Surrogate-model predictions

| crystal | symmetry | system | method | remark | result |
|---|---|---|---|---|---|
| monoclinic ZrO2 | P21/c | first-neighbour pair formed by Y on the Zr sublattice and Na on the Zr sublattice | estimated HSE06 | - | binding energy (positive if they attract) (Na_Zr(-3) + Y_Zr(-1) → Na_Zr–Y_Zr(-4)) -0.46 eV |
| AlN | P63mc | +2 state of interstitial Cr, wurtzite | ML-r2SCAN | - | energy barrier for diffusion (excluding formation) 2.23 eV |
| β-Si3N4 | - | Be on Si's site next to P on Si's site | surrogate HSE06 | - | charge-conserving binding energy for Be_Si(0) + P_Si(+1) → Be_Si–P_Si(+1) 0.4 eV |
| hexagonal La2O3 | P-3m1 | Ca on La's site next to Hf on La's site | ML-predicted HSE06 | - | binding energy (positive if they attract) (Ca_La(-1) + Hf_La(+1) → Ca_La–Hf_La(0)) 0.31 eV |
| monoclinic HfO2 | P21/c | P at a Hf site paired with a vacancy on the O site | ML-estimated HSE06 | - | binding energy (positive if they attract) (P_Hf(+1) + v_O(+2) → P_Hf–v_O(+3)) 0.63 eV |
| SnO | P4/nmm | Sb interstitial [+5], tetragonal | ML-r2SCAN | - | long-range migration barrier 1.61 eV |
| β-Ga2O3 | - | Cd on the Ga site paired with Ga at an O site | surrogate HSE06 | - | stabilization energy of the pair in Cd_Ga(-1) + Ga_O(-1) → Cd_Ga–Ga_O(-2) -0.35 eV |
| rhombohedral LaAlO3 | - | Be occupying one Al site paired with Sn at a site normally held by Al at nearest-neighbour distance | ML-HSE06 | shallow levels aren't counted | transition level above valence band (+1/0) 0.61 eV |
| zinc-blende GaAs | - | O substituting for As adjacent to a single Cl atom replacing As | ML-predicted HSE06 | - | binding energy (positive if they attract) (Cl_As(+2) + O_As(-1) → Cl_As–O_As(+1)) 1.24 eV |
| θ-Al2O3 | - | Lu on Al's site next to P on Al's site | ML-estimated HSE06 | shallow levels aren't counted | 0/-2 level below the conduction band minimum 0.88 eV |
| h-BN | - | Zn_B substitutional defect adjacent to the O_N substitutional defect | ML-predicted HSE06 | - | binding energy of the neutral pair 6.09 eV |
| Hf0.5Zr0.5O2 in hafnia's polar orthorhombic form, with Hf and Zr in alternate (001) planes | - | sodium replacing a hafnium atom paired with scandium at a hafnium site | surrogate HSE06 | - | energy released by the reaction Na_Hf(-1) + Sc_Hf(-1) → Na_Hf–Sc_Hf(-2) 0.24 eV |
| GeO2 | P42/mnm | interstitial N diffusion, rutile, charge +3 | ML-predicted HSE06 | - | long-range migration barrier 1.64 eV |
| diamond cubic Si | Fd-3m | S on Si's site next to interstitial Mn | ML-estimated HSE06 | - | pair binding energy at total charge +2 0.78 eV |
| zinc-blende BAs | - | substitutional O on the As site adjacent to Si occupying one As site | ML-HSE06 | shallow levels aren't counted | position of the 0/-1 level above the VBM 1.1 eV |
| ZnS | - | Zn-site Sb with an adjacent Zn vacancy in charge state +1, zinc-blende | surrogate r2SCAN | - | hopping barrier for long-range diffusion 1.88 eV |
| cubic diamond (C) | - | nearest-neighbour configuration of Pt at a site normally held by C and the C interstitial | ML-estimated HSE06 | shallow levels aren't counted | transition level for -1/-2 relative to the VBM 4.3 eV |
| bixbyite Sc2O3 | - | nearest-neighbor pair of a Mn atom at an interstitial site and interstitial Mn | ML-predicted HSE06 | - | binding energy (positive if they attract) (Mn_i(+1) + Mn_i(+1) → Mn_i–Mn_i(+2)) 0.71 eV |
| α-quartz SiO2 | - | P_Si-S_O pair | estimated HSE06 | - | binding energy of the complex formed via P_Si(-1) + S_O(0) → P_Si–S_O(-1) 1.2 eV |
| anatase TiO2 | - | complex of tellurium substituting for oxygen and an extra, interstitial oxygen atom | ML-HSE06 | - | binding energy at E_F = the conduction band's bottom 0.56 eV |
| AlAs | - | Si on As moving with a neighbouring V_As with charge 0, zinc-blende | surrogate r2SCAN | - | kinetic barrier to long-range diffusion 2.54 eV |
| 4H-SiC | P63mc | Na occupying one C site as a nearest neighbour of one Ge atom in place of a host Si atom | ML-HSE06 | - | binding energy (Fermi level at mid-gap) 0.4 eV |
| crystalline InGaZnO4, with Ga and Zn ordered in rows | - | complex of beryllium at a zinc site and magnesium on the zinc site | estimated HSE06 | - | binding energy for all-neutral constituents 0.03 eV |
| rutile SnO2 | P42/mnm | Li at a Sn site beside Ga on the Sn site | estimated HSE06 | shallow levels aren't counted | ε(0/-1) − E_V 1.21 eV |
| ZnTe | F-43m | Se at a site normally held by Te paired with N on the Te sublattice at nearest-neighbour distance | surrogate HSE06 | - | binding energy for N_Te(-1) + Se_Te(0) → N_Te–Se_Te(-1) 0.05 eV |
| fluorite CeO2 | - | Ba substituting for Ce directly beside one Cl atom in place of a host O atom | ML-predicted HSE06 | shallow levels aren't counted | transition level for +3/+1 relative to the VBM 0.6 eV |
| bulk 2H-WSe2 | - | O_Se substitution paired with an extra, interstitial Be atom | ML-predicted HSE06 | - | binding energy (positive if they attract) (O_Se(0) + Be_i(+1) → O_Se–Be_i(+1)) 0.15 eV |
| tetragonal SrTiO3 | - | nearest-neighbor pair of Si at a Sr site and a Ga_Ti substitution | estimated HSE06 | - | binding energy, neutral complex from neutral partners 2.74 eV |
| rock-salt MgO | - | nearest-neighbour pair of Be at a site normally held by Mg and P on the Mg sublattice | ML-HSE06 | shallow levels aren't counted | -1/-2 level below the conduction band minimum 0.53 eV |
| hafnon, HfSiO4 | - | Ga_O-Ti_Si pair | ML-HSE06 | shallow levels aren't counted | thermodynamic -1/-2 level above the valence band 5.13 eV |
| bixbyite In2O3 | - | complex of Cd occupying one In site and the C-on-O substitution at nearest-neighbour separation | ML-predicted HSE06 | - | binding energy (positive if they attract) (between neutral defects) 3.45 eV |
| bulk 2H-MoS2 | - | S atom at an interstitial site beside W in place of one Mo atom | ML-predicted HSE06 | - | binding energy for W_Mo(0) + S_i(0) → W_Mo–S_i(0) 0.21 eV |